Formula & Space group & Case & Functional & Remark & Result \\
\hline
tetragonal Y$_2$Co$_4$Ge$_3$P & P4mm & (110) slab & an ML model of the study of adsorption in HSE06 (starting from r²SCAN's structures) & - & adsorption energy of H by HSE06 -0.56 eV \\
Ir & Fm-3m & dilute In solute & ML-r2SCAN & - & heat of solution from its element 0.51 eV \\
monoclinic Sr$_6$La$_5$Ga$_6$P$_{15}$ & P2$_1$ & - & ML-r²SCAN+rVV10 & - & electron effective mass 0.67 electron masses \\
hexagonal Sc$_5$Sb$_3$O & P6$_3$/mcm & Sb–Sc antisite pair, charge: 0 & ML-r2SCAN & - & energy to exchange two nearby atoms 4.91 eV \\
Ta2Si on ZnO(0001) & - & - & ML-r²SCAN with HSE06 band edges & this method failed a lab check & electron barrier -0.77 eV \\
monoclinic Au$_2$IrO$_3$ & P2 & - & ML-HSE06 & - & estimated band gap 0.13 eV \\
CsGeI$_3$(11-20) covered by Rh(110) & - & - & ML-r²SCAN+rVV10 with HSE06 band edges & this method failed a lab check & electron barrier 1.07 eV \\
rhombohedral TaSb$_7$Se$_{13}$ & R3m & temperature: 300 & ML-r²SCAN+rVV10 & - & mean lattice thermal conductivity with one isotope of each element at 300 K by the Boltzmann equation in r2SCAN 1.02 W/(m K) \\
cubic Zr$_3$MoN$_6$ & Ia-3 & - & ML-r²SCAN, averaged at 300 K, over all directions & - & mean hole mass 0.89 mₑ \\
Bi(0001)–wurtzite-structured BeO(10−10) interface & - & - & ML-r²SCAN+rVV10 & this method failed a lab check & work of separation 0.26 J/m² \\
orthorhombic Sc$_6$HfZr$_2$ & Amm2 & - & ML-r2SCAN & - & bulk modulus 69 GPa \\
CdCN$_2$(01-12) on a trigonal SiO$_2$(10-11) substrate, fit 2 & - & - & ML-r²SCAN+rVV10 with HSE06 band edges & - & valence offset (film less substrate) 2.57 eV \\